At the ML-DFT (r2SCAN) level, bismuth scandium telluride (BiSc3Te2) [#166] shows a room-temperature resistivity of 35.2 uOhm cm.
According to ML-DFT (r2SCAN), MnTa3 intermetallic [#160] has a room-temperature resistivity of 62 uOhm cm.
At the ML-DFT (r2SCAN) level, zirconium platinum silicide (Zr4PtSi4) [#12] shows a room-temperature resistivity of 39.0 uOhm cm.
At the ML-DFT (r2SCAN) level, TaMo3 intermetallic [#71] shows a room-temperature resistivity of 4.9 uOhm cm.
At the ML-DFT (PBEsol) level, Pt3Cu2Zn [P-3m1] shows a room-temperature resistivity of 3.69 uOhm cm.
According to ML-DFT (r2SCAN), Nd6MgS8 [Fm-3m] has a room-temperature resistivity of 27.4 uOhm cm.
According to ML-DFT (PBEsol), gallium niobium boride (GaNbB4) [#71] has a room-temperature resistivity of 11.0 uOhm cm.
According to ML-DFT (r2SCAN), Ba2Si8PN [#188] has a room-temperature resistivity of 40.3 uOhm cm.
According to ML-DFT (r2SCAN), holmium indium boride (HoInB4) [#65] has a room-temperature resistivity of 13.1 uOhm cm.
According to ML-DFT (r2SCAN), Hf6Ga4AsN [I-42m] has a room-temperature resistivity of 104 uOhm cm.
According to ML-DFT (r2SCAN), YPdMo [Pnma] has a room-temperature resistivity of 50 uOhm cm.
According to ML-PBEsol + SOC, barium zinc germanide (BaZnGe) [#186] has a room-temperature resistivity of 85 uOhm cm.